{"formula": "cubic CoGa(110) on a rhombohedral indium monosulfide (0001) substrate", "xc": "ML-r2SCAN+rVV10 with HSE06 band edges", "remark": "this method failed a lab check", "Φ_Bn [eV]": 0.01}
{"formula": "cubic titanium nitride (100) on a monoclinic NdCuS2(001) substrate", "xc": "ML-r2SCAN+rVV10 with HSE06 band edges", "remark": "this method failed a lab check; 4f levels left out", "Φ_Bn [eV]": 0.34}
{"formula": "tetragonal niobium arsenide (001) on an orthorhombic OsAs2(001) substrate, lattice match 2", "xc": "ML-r2SCAN+rVV10 with HSE06 band edges", "remark": "this method failed a lab check", "Φ_Bn [eV]": 0.79}
{"formula": "P-Ti3AlC(111) on an orthorhombic ScAlN2(100) [wurtzite (11-20)] substrate", "xc": "ML-r2SCAN+rVV10 with HSE06 band edges", "remark": "this method failed a lab check", "Φ_Bn [eV]": 1.42}
{"formula": "pyrochlore bismuth iridate (111) on a tetragonal lanthanum oxytelluride (102) substrate", "xc": "ML-r2SCAN+rVV10 with HSE06 band edges", "remark": "this method failed a lab check", "Φ_Bn [eV]": 2.04}
{"formula": "monoclinic tantalum triselenide (10-1) on a hexagonal boron nitride (0001) substrate", "xc": "ML-r2SCAN+rVV10 with HSE06 band edges", "remark": "this method failed a lab check", "Φ_Bn [eV]": 3.80}
{"formula": "I4/mmm In(101) on Pa-3 ZnSe2(100), fit 2", "xc": "ML-r2SCAN+rVV10 with HSE06 band edges", "remark": "this method failed a lab check", "Φ_Bn [eV]": 1.09}
{"formula": "Fm-3m HfC(100) on Pa-3 MgTe2(110)", "xc": "ML-r2SCAN+rVV10 with HSE06 band edges", "remark": "this method failed a lab check", "Φ_Bn [eV]": 1.05}
{"formula": "cubic FeCo(110) on a tetragonal barium tritelluride (100) substrate", "xc": "ML-r2SCAN+rVV10 with HSE06 band edges", "remark": "this method failed a lab check", "Φ_Bn [eV]": 1.03}
{"formula": "hexagonal cobalt(10-10) on a rhombohedral MgPSe3(0001) substrate", "xc": "ML-r2SCAN+rVV10 with HSE06 band edges", "remark": "this method failed a lab check", "Φ_Bn [eV]": 1.72}
{"formula": "I4/mmm WSi2(001) on P63/mmc LaSeF(10-12)", "xc": "ML-r2SCAN+rVV10 with HSE06 band edges", "remark": "this method failed a lab check", "Φ_Bn [eV]": 0.26}
{"formula": "dizirconium carbide (01-11) [P-3m1] on a cubic germanium telluride (100) substrate", "xc": "ML-r2SCAN+rVV10 with HSE06 band edges", "remark": "this method failed a lab check", "Φ_Bn [eV]": 0.28}
{"formula": "bct indium(110) on a wurtzite-kesterite Ag2ZnSiS4(010) substrate", "xc": "ML-r2SCAN+rVV10 with HSE06 band edges", "remark": "this method failed a lab check", "Φ_Bn [eV]": 1.31}
{"formula": "tetragonal HfSiS(001) on an orthorhombic antimony trisulfide (100) substrate", "xc": "ML-r2SCAN+rVV10 with HSE06 band edges", "remark": "this method failed a lab check", "Φ_Bn [eV]": 0.56}
{"formula": "monoclinic CuAl(10-1) on a zircon-type hafnium silicate (100) substrate", "xc": "ML-r2SCAN+rVV10 with HSE06 band edges", "remark": "this method failed a lab check", "Φ_Bn [eV]": 1.95}
{"formula": "cubic ScPt3(100) on a monoclinic CaGa4O7(100) substrate", "xc": "ML-r2SCAN+rVV10 with HSE06 band edges", "remark": "this method failed a lab check", "Φ_Bn [eV]": 1.00}
{"formula": "hexagonal Yb3Si5(10-10) on a hexagonal Al5C3N(0001) substrate", "xc": "ML-r2SCAN+rVV10 with HSE06 band edges", "remark": "this method failed a lab check", "Φ_Bn [eV]": 0.87}
{"formula": "delafossite PtCoO2(01-12) on a cubic sodium chloride (100) substrate", "xc": "ML-r2SCAN+rVV10 with HSE06 band edges", "remark": "this method failed a lab check", "Φ_Bn [eV]": 3.25}
{"formula": "hexagonal Pt2Si3(0001) on a pyrochlore-type lanthanum zirconate (110) substrate", "xc": "ML-r2SCAN+rVV10 with HSE06 band edges", "remark": "this method failed a lab check", "Φ_Bn [eV]": 1.56}
{"formula": "P4/mbm Ta3B2(100) on P63mc ZnO(10-10)", "xc": "ML-r2SCAN+rVV10 with HSE06 band edges", "remark": "this method failed a lab check", "Φ_Bn [eV]": -0.08}
{"formula": "P-3m1 Zr5Te6(10-10) on P4/nmm LaCuOS(102)", "xc": "ML-r2SCAN+rVV10 with HSE06 band edges", "remark": "this method failed a lab check", "Φ_Bn [eV]": 1.34}
{"formula": "monoclinic hafnium tritelluride (10-1) on an orthorhombic perovskite potassium niobate (010) substrate", "xc": "ML-r2SCAN+rVV10 with HSE06 band edges", "remark": "this method failed a lab check", "Φ_Bn [eV]": -0.06}
{"formula": "tantalum nitride (11-20) [P-62m] on an orthorhombic thallium fluoride (100) substrate", "xc": "ML-r2SCAN+rVV10 with HSE06 band edges", "remark": "this method failed a lab check", "Φ_Bn [eV]": 2.62}
{"formula": "orthorhombic zirconium monosilicide (010) on a hexagonal InGaO3(10-12) substrate", "xc": "ML-r2SCAN+rVV10 with HSE06 band edges", "remark": "this method failed a lab check", "Φ_Bn [eV]": -0.31}
{"formula": "cubic SrMg(111) on a layered lithium niobite (0001) substrate", "xc": "ML-r2SCAN+rVV10 with HSE06 band edges", "remark": "this method failed a lab check", "Φ_Bn [eV]": 1.17}
{"formula": "Fm-3m HfN(100) on P4/nmm ThOTe(001)", "xc": "ML-r2SCAN+rVV10 with HSE06 band edges", "remark": "this method failed a lab check", "Φ_Bn [eV]": -0.34}
{"formula": "face-centered cubic gold(100) on an orthorhombic indium monosulfide (100) substrate", "xc": "ML-r2SCAN+rVV10 with HSE06 band edges", "remark": "this method failed a lab check", "Φ_Bn [eV]": 0.16}
{"formula": "orthorhombic copper monotelluride (001) on a hexagonal zinc oxide (0001)A substrate", "xc": "ML-r2SCAN+rVV10 with HSE06 band edges", "remark": "this method failed a lab check", "Φ_Bn [eV]": 0.13}
{"formula": "hexagonal terbium(0001) on an anticotunnite cesium sulfide (100) substrate", "xc": "ML-r2SCAN+rVV10 with HSE06 band edges", "remark": "this method failed a lab check; 4f levels left out", "Φ_Bn [eV]": 1.36}
{"formula": "anti-ThCr2Si2-type Gd2BiO2(001) on an orthorhombic ruthenium diantimonide (010) substrate, lattice match 3", "xc": "ML-r2SCAN+rVV10 with HSE06 band edges", "remark": "this method failed a lab check; 4f levels left out", "Φ_Bn [eV]": -0.08}
{"formula": "tetragonal PdHg(101) on a B1 magnesium oxide (100) substrate", "xc": "ML-r2SCAN+rVV10 with HSE06 band edges", "remark": "this method failed a lab check", "Φ_Bn [eV]": 3.97}
{"formula": "body-centered cubic tungsten(110) on a chalcopyrite silver aluminum telluride (110) substrate", "xc": "ML-r2SCAN+rVV10 with HSE06 band edges", "remark": "this method failed a lab check", "Φ_Bn [eV]": 0.71}